Surrogate-model predictions

Crystal	Case	Theory	Complex binding energy for neutral defects (positive if bound) [eV]
alpha-quartz silicon(IV) oxide	complex of K in an interstitial position and Cu at the Si position	ML-predicted HSE06	7.92